ML-r2SCAN with HSE06's shift gives amorphous Al82Si18 oxynitride with 14% N (remark: a learned potential made the glass; this method failed a lab check) an estimated Tauc optical gap of 5.3 eV.

ML-r2SCAN with HSE06 band edges gives interstitial O in Ra2SrPoO6 in R-3 (in the growth that favours it most) (remark: further charges may be stable) an energy of defect formation with the Fermi level at the gap centre of 2.0 eV.

ML-r2SCAN+rVV10 gives amorphous Al-H-B (34 at.% H and 21 at.% B, balance Al, ρ = 2.139 g/cm³) (remark: a learned potential made the glass) a formation energy per atom of 0.0 eV/atom.

ML-r²SCAN gives AlMn4C2 in Cmcm, #63 a Drude plasma frequency of 2.7 eV.

ML-r2SCAN+U predicts that Co2Sr3O6 in Cmce, #64 has an estimated bandgap of 1.4 eV.

ML-r2SCAN+rVV10 gives a stack of two TaNi2S2 monolayers (remark: this method failed a lab check) an interfacial work of separation of 0.38 J/m^2.

ML-r2SCAN+rVV10 predicts that the ML ZrNCl/CoSi2 (111) interface has a work per unit area to rigidly separate the interface of 0.3 J/m^2.

ML-r2SCAN+rVV10 with HSE06 band edges predicts that the fluorite CaF2 (110)/rhombohedral Ge4As2Te7 (0001) heterojunction has a VBO (film − the substrate) of -4.4 eV.

ML-PBEsol gives La6AlB2 in Cm a resistivity ρ at 300 K of 260 μΩ cm.

ML-r2SCAN and r2SCAN+rVV10 predicts that MgZnSi2P4 in Pc has a high-frequency relative permittivity of 9.

ML-r²SCAN predicts that the (101) face of cadmium diphosphide in I41/amd, #141 has a work function φ of 4.3 eV.

ML-r²SCAN predicts that InZnSr in P2221, #17 has an average linear thermal expansion coefficient at 300 K of 19 10⁻⁶/K.

ML-r2SCAN with HSE06's shift gives amorphous Te-Sb-Ge (27 at.% Sb and 21 at.% Ge, balance Te) (remark: a learned potential made the glass; this method failed a lab check) an estimated Tauc optical gap of 0.5 eV.

ML-HSE06 + spin-orbit coupling gives the CdxMg1−xS (x = 0.125)/Si1−xGex (x = 0.875) heterojunction, (110) orientation, at the in-plane lattice constant of In0.125Ga0.875As (remark: this method failed a lab check) a VBO (first layer − the second layer) of -2.5 eV.

ML-r2SCAN+rVV10 predicts that amorphous Sn37Bi31In21Ni11 oxide (remark: a learned potential made the glass) has an E of 84 GPa.

ML-GW (G0W0@HSE06) gives Bi4Zn2Ba3 in C2/m, #12 an estimated bandgap of 0.1 eV.

ML-r2SCAN and r2SCAN+rVV10 predicts that ScSb3S6 in Cmc21, #36 has a high-frequency relative permittivity of 10.

ML-HSE06 + spin-orbit coupling predicts that the AlSb/In0.25Al0.1875Ga0.5625As heterojunction, (001) orientation, at the in-plane lattice constant of GaSb (remark: this method failed a lab check) has a VBO (first layer − the second layer) of 0.0 eV.

ML-r²SCAN gives amorphous Co78Hf16Mo6 (remark: a learned potential made the glass) a mass per unit volume of 10.5 g/cm³.

ML-r2SCAN+rVV10 with HSE06 band edges gives the Mo (110)/BaO-terminated BaTiO3 (001) interface an n-type SBH of 0.6 eV.

ML-HSE06 + spin-orbit coupling predicts that the Si1−xGex (x = 0.78125)/Si1−xGex (x = 0.59375) heterojunction, (001) orientation, at the in-plane lattice constant of Ge0.9Sn0.1 (remark: this method failed a lab check) has a VBO (first layer − the second layer) of 0.1 eV.

ML-HSE06 + spin-orbit coupling predicts that the In0.5625Ga0.4375As0.875Sb0.125/CdxMg1−xS (x = 0.5) heterojunction, (110) orientation, at the in-plane lattice constant of InP (remark: this method failed a lab check) has a CBO (second layer − the first layer) of 0.4 eV.

ML-HSE06 predicts that amorphous S-As-Si (30 at.% As and 14 at.% Si, balance S) (remark: a learned potential made the glass) has an estimated gap without tail states of 2.9 eV.

ML-DD-r2SCANH with spin-orbit coupling predicts that AlSiO2N in Pca21 has an estimated bandgap of 7.8 eV.

ML-r2SCAN+rVV10 with HSE06 band edges gives monolayer ZrS3 on Pd(110) (remark: this method failed a lab check) an n-type SBH of 0.5 eV.

ML-r2SCAN+rVV10 predicts that amorphous Si53Sr38Nb9 oxynitride with 6% N (remark: a learned potential made the glass) has a formation energy per atom of -3.0 eV/atom.

ML-r2SCAN+rVV10 with HSE06 band edges gives the ML MoSe2/Ag (111) interface (remark: this method failed a lab check) an n-type SBH of 0.5 eV.

ML-HSE06 predicts that Ag2RaGeSe4 in I-42m, #121 has an estimated bandgap of 0.9 eV.

ML-r2SCAN+rVV10 with HSE06 band edges predicts that the Zn (0001)/SrHfO3 (001) interface has an n-type SBH of 2.0 eV.

ML-r2SCAN+rVV10 predicts that the (10-11) face of ZnPd4 in R-3m, #166 has a surface energy of 1.9 J/m^2.

ML-r²SCAN predicts that the amorphous SiO2/HfO2 interface modified by an oxide layer of 75 at.% Dy and 25 at.% C on a cation basis (remark: a learned potential made the glass; this method failed a lab check; the HfO2 is largely crystalline) has a threshold voltage shift of -0.38 V.

an ML model of a dielectric-dependent hybrid + spin-orbit coupling predicts that the BaZrxGe1−xO3 (x = 0.25)/K0.5Na0.5Ta0.25Nb0.75O3 heterojunction, (001) orientation, at the in-plane lattice constant of SrTiO3 (remark: this method failed a lab check) has a CBO (second layer − the first layer) of -0.9 eV.